Approximate values from a learned model for materials that may not exist (not simulated directly).

[ML-r²SCAN+U] MgFe₂Br₆ (space group P2/m, monoclinic), at 300 K: lattice thermal conductivity along the c axis = 0.83 W/(m K)
[ML-r²SCAN] Be3Zr2O7 (space group P-421m), at 300 K: lattice thermal conductivity along the c axis = 8.9 W/(m K)
[ML-r²SCAN] Ca₂Ru(CN)₆ (space group P6₃mc, hexagonal), at 300 K: lattice thermal conductivity along the c axis = 1.64 W/(m K)
[ML-r²SCAN+rVV10] AuCuGa₂Te₂S₂ (space group C2, monoclinic), at 300 K: lattice thermal conductivity along the c axis = 0.73 W/(m K)
[ML-r²SCAN+rVV10] SnBi₄Te₇ (space group Cm, monoclinic), at 300 K: lattice thermal conductivity along the c axis = 0.54 W/(m K)
[ML-r²SCAN] Ba8Ta4Ga3BO24 (space group P-1), at 300 K: lattice thermal conductivity along the c axis = 3.53 W/(m K)
[ML-r²SCAN+U] WP₂O₇ (space group Fdd2, orthorhombic), at 300 K: lattice thermal conductivity along the c axis = 2.21 W/(m K)
[ML-r²SCAN+U] Ba₃NiPtO₆ (space group R3̄c, rhombohedral), at 300 K: lattice thermal conductivity along the c axis = 4.2 W/(m K)